Machine-learning estimates, not calculations

ML-predicted r2SCAN+rVV10 predicts that hexagonal Ru (10-10) deposited on tetragonal Hf3Ge (100) has a separation work of 5.03 J/m².

ML-predicted r2SCAN+rVV10 predicts that orthorhombic KO (010) deposited on β-Mg2Si (110) has a separation work of 0.36 J/m².

ML-predicted r2SCAN+rVV10 gives rhombohedral Ni3S2 (01-12) deposited on monoclinic Ga2O3 (100) (remark: this method failed a lab check: work of separation) a separation work of 0.92 J/m².

ML-predicted r2SCAN+rVV10 predicts that a film of K (110) on caesium chloride-type RuSi (110) (remark: this method has passed no lab check, and failed one on pairs that react) has an ideal work of separation (W_sep) of 1.14 J/m².

ML-predicted r2SCAN+rVV10 gives Fm-3m Cu(110) on P-3m1 ZrS2(0001) (remark: this method failed a lab check: work of separation) a separation work of 1.22 J/m².

ML-predicted r2SCAN+rVV10 predicts that a film of Ce (001) on HfO2 (001) (baddeleyite type) (remark: this method failed a lab check: a work of adhesion's change between two substrates) has an ideal work of separation (W_sep) of 2.09 J/m².

ML-predicted r2SCAN+rVV10 gives TiN(001) on Na2O(110) (antifluorite structure) (remark: this method failed a lab check: a work of adhesion's change between two substrates) an ideal work of separation (W_sep) of 1.14 J/m².

ML-predicted r2SCAN+rVV10 gives Pa-3 CuS2(100) on F-43m AlAs(100) (remark: this method failed a lab check: work of separation) a separation work of 1.12 J/m².

ML-predicted r2SCAN+rVV10 gives tetragonal TiAl3 (001) deposited on zircon-type TaBO4 (110) (remark: this method failed a lab check: work of separation) a separation work of 1.99 J/m².

ML-predicted r2SCAN+rVV10 predicts that C15 MgCu2 (100) deposited on orthorhombic NiSi (011) has a separation work of 2.86 J/m².

ML-predicted r2SCAN+rVV10 predicts that cubic NbO (110) deposited on NaCl-type TbTe (100) has a separation work of 1.45 J/m².

ML-predicted r2SCAN+rVV10 gives a film of Os (0001) on Fe2P-type Pd2Si (10−11) (remark: this method has passed no lab check, and failed one on pairs that react) an ideal work of separation (W_sep) of 3.6 J/m².